{"formula": "Sr2NF", "sg": "Fd-3m", "case": "S on F's site", "xc": "ML-r2SCAN with HSE06 band edges", "remark": "further charges may be stable", "E(0/1-) - E_VBM [eV]": 0.69}